Yb5Y3O12 [#24] / ML-r2SCAN / max. piezo charge constant d (shear mode) 0.5 pC/N